Estimates, from a fitted model

For each compound: ML-estimated band gap [electron-volts]; ML-estimated enthalpy of formation [eV atom⁻¹]; ML-estimated CTE [10⁻⁶/K]
Cu₀.₂₁Ga₁.₇₉S₂.₈ | 2.6 -0.91 9.1
Cs₀.₉₄K₀.₀₆SmCdSe₃ | 2.5 -1.55 19.5
Tl1.94Cu0.06TeS3 | 1.5 -0.21 19.9
Mn₀.₉Cd₀.₁Te₂ (#164) | 0.71 -0.40 17.3
RbYO₂ | 5.6 -3.03 12.9
ZnFeMo₃Se₈ | 0.67 -0.66 9.7
Ba0.92Eu0.08Ga2SnSe6 | 2.1 -1.01 10.6
CsLaSiS₄ | 4.0 -1.74 18.6
Li₀.₃Na₀.₇Cl | 8.4 -2.13 41.0
BaLiGaSe₃ (#55) | 2.7 -1.51 16.0
PrAg(MoO₄)₂ | 3.0 -2.22 10.6
Bi4Pb7Se12.92Te0.08 | 0.24 -0.41 16.8
K₃B₀.₉₈Ga₀.₀₂N₂ | 2.7 -0.58 25.8
Co₀.₇₄Ni₀.₂₆TiO₃ | 2.2 -2.49 9.7
BaLi₀.₉₆Ag₀.₀₄Sb | 1.0 -1.02 18.5
Cd₇Cs₁₉F₄H₁₉N₄S₁₉ | 3.0 -0.99 24.8